Approximate values: calculated results with some random noise added.

The approximate HSE06 hybrid DFT data give the three-dimensional migration energy for In hopping between interstitial positions in GaSb (F-43m, No. 216, zinc-blende, singly positive) as 1.7 eV.
When the F–vacancy pair moving on the O sublattice in SiO2 (P3221, No. 154, α-quartz, singly positive) (remark: r2SCAN's barrier changed by +0.31 eV from the smaller supercell to the larger, so it may not be converged in the cell's size; The r2SCAN search in 72 sites also met a path whose top is at only about 4.1 eV; At the highest saddle the closed shell isn't the lowest electronic state) is treated with approximate r2SCAN meta-GGA, the three-dimensional migration energy is about 4.49 eV.
The entry for Li hopping between interstitial positions in GeO2 (P3121, No. 152, α-quartz, singly positive) records the approximate HSE06 hybrid DFT migration barrier along [0 0 1] as 0.2 eV.
Entry for C migration by the interstitial mechanism in Ge (Fd-3m, diamond-cubic, charge 0, unpaired electrons: 2): approximate r2SCAN meta-GGA three-dimensional migration energy = 0.10 eV.
Note on Cl hopping between interstitial positions in La2O3 (P-3m1, No. 164, hexagonal, singly negative) (remark: In r2SCAN a form with the displaced host atom further from the guest, or the host further rearranged, lies up to 0.4 eV below the lowest compact form): migration energy for two-dimensional diffusion in the (0 0 1) plane with approximate r2SCAN meta-GGA is 1.36 eV.
For Au hopping between interstitial positions in AlAs (F-43m, No. 216, zinc-blende, singly positive), we find the approximate HSE06 hybrid DFT three-dimensional migration energy to be 0.22 eV.
According to approximate r2SCAN meta-GGA, the migration barrier along [0 1 0] for Mn hopping between interstitial positions in Ga2O3 (C2/m, No. 12, β-phase, doubly positive, unpaired electrons: 5) equals about 0.82 eV.
The entry for Be hopping between interstitial positions in HfO2 (Pca21, No. 29, polar orthorhombic, doubly positive) records the approximate HSE06 hybrid DFT migration barrier along [0 0 1] as 0.6 eV.
Evaluating the migration energy for two-dimensional diffusion in the (0 0 1) plane for As hopping between interstitial positions in BN (P63/mmc, No. 194, hexagonal, singly positive, unpaired electrons: 2) with approximate r2SCAN meta-GGA gives 0.28 eV.
In approximate HSE06 hybrid DFT, the migration energy for two-dimensional diffusion in the (0 0 1) plane associated with Ge migration by the interstitial mechanism in SiC (P63mc, 4H, charge 0) is 2.0 eV.
Checked the approximate HSE06 hybrid DFT migration energy for two-dimensional diffusion in the (0 0 1) plane for O hopping between interstitial positions in BN (P63/mmc, No. 194, hexagonal, doubly negative) and got 0.38 eV.
For a system consisting of He hopping between interstitial positions in ZnSe (F-43m, No. 216, zinc-blende, net charge 0), the approximate HSE06 hybrid DFT three-dimensional migration energy is 0.70 eV.
